Properties predicted by machine learning (not simulated directly):

Q: What does ML-HSE06 give for a Ti substitutional on Al in AgAlO2 in R-3m (remark: further charges may be stable)?
A: The transition level above valence band (0/-1) is 3.2 eV.